Within ML-HSE06 hybrid DFT, monoclinic AlPS (C2/m, No. 12) is found to have a predicted band gap of 1.62 eV.
Within ML-PBE0, monoclinic SnRa15O4F24 (Cm, No. 8) is found to have a predicted band gap of 5.08 eV.
monoclinic caesium hydrogen selenate (P21/c, No. 14) was studied in ML-HSE06 hybrid DFT, where its predicted band gap equals 6.03 eV.
monoclinic ordered Cs1.5K1.5Sr2BiO6 (C2/m, No. 12) was studied in ML-HSE06 hybrid DFT, where its predicted band gap equals 2.81 eV.
CaYFe2O6 (Pmn21) was studied in ML-HSE06 hybrid DFT, where its predicted band gap equals 0.00 eV.
Within ML-G0W0 with spin-orbit coupling, tetragonal MgBe2Ge2As2Te (P-4m2, No. 115) is found to have a predicted band gap of 0.90 eV.
Ca7MgHf16O40 (P1) was studied in ML-HSE06 hybrid DFT, where its predicted band gap equals 6.04 eV.
Within ML-DD-r2SCANH with spin-orbit coupling, tetragonal Sn2Y4K2S11 (P4/ncc, No. 130) is found to have a predicted band gap of 3.08 eV.
Cs3TaO4 (Pnma) was studied in ML-HSE06 hybrid DFT, where its predicted band gap equals 5.26 eV.
Within an ML model of an optimally tuned hybrid with spin-orbit coupling, Ca5Pb3F22 (P21212) is found to have a predicted band gap of 6.93 eV.
Eu2Ti14SiGe2P2O42 (P1) was studied in ML-HSE06 hybrid DFT, where its predicted band gap equals 2.52 eV.
CaAu2AgS4 (I222) was studied in ML-HSE06 hybrid DFT, where its predicted band gap equals 0.00 eV.
rhombohedral ordered Si0.75Ge0.25C (R-3, No. 148) was studied in ML-GW (G0W0 from r2SCAN), where its predicted band gap equals 3.20 eV.
monoclinic AmK2O3 (C2/m, No. 12) was studied in ML-HSE06 hybrid DFT, where its predicted band gap equals 1.96 eV.
Within ML-evGW0, monoclinic PdBiLaS5 (Pc, No. 7) is found to have a predicted band gap of 0.93 eV.
Li2PuCl6 (P42/mnm) was studied in ML-HSE06 hybrid DFT, where its predicted band gap equals 2.57 eV.
Within ML-HSE06 hybrid DFT, triclinic Ta2Zr2Pb4O13 (P1, No. 1) is found to have a predicted band gap of 3.45 eV.
Within ML-HSE06 hybrid DFT, monoclinic Ag8VP3Se12 (P2/m, No. 10) is found to have a predicted band gap of 1.14 eV.
C8H5Mn2NO8 (P-1) was studied in ML-HSE06 hybrid DFT, where its predicted band gap equals 3.06 eV.
KGa2(N3)N2 (Cmc21) was studied in ML-HSE06 hybrid DFT, where its predicted band gap equals 3.25 eV.
Within ML-evGW0, monoclinic Mg16SiC7 (C2, No. 5) is found to have a predicted band gap of 0.91 eV.
SrZnO2 (P3121) was studied in ML-DD-r2SCANH with spin-orbit coupling, where its predicted band gap equals 5.21 eV.
Within ML-DD-r2SCANH with spin-orbit coupling, orthorhombic Al3Cd2Cu2LiSe8 (Pmm2, No. 25) is found to have a predicted band gap of 1.99 eV.
Within ML-HSE06 hybrid DFT, Na6Ge5N2 (Pmmn) is found to have a predicted band gap of 0.05 eV.
Within ML-HSE06 hybrid DFT, monoclinic C12H15NO2 (P21, No. 4) is found to have a predicted band gap of 4.77 eV.
CrTi4O11 (P21/m) was studied in ML-HSE06 hybrid DFT, where its predicted band gap equals 2.50 eV.
rhombohedral Cu3Zn4Mn2Cl7O4 (R3m, No. 160) was studied in ML-HSE06 hybrid DFT, where its predicted band gap equals 2.35 eV.
Ca2BiSbO6 (C2/m) was studied in ML-GW (G0W0 from r2SCAN), where its predicted band gap equals 3.83 eV.
Within ML-DD-r2SCANH with spin-orbit coupling, orthorhombic MgK2O2 (Ibam, No. 72) is found to have a predicted band gap of 6.29 eV.
orthorhombic Co7FeGa8O24 (Pbam, No. 55) was studied in ML-HSE06 with spin-orbit coupling, where its predicted band gap equals 3.38 eV.
Within ML-HSE06 hybrid DFT, YC6N9 (Cmcm) is found to have a predicted band gap of 4.65 eV.
trigonal MgBi4S7 (P-3m1, No. 164) was studied in ML-HSE06+D3, where its predicted band gap equals 1.40 eV.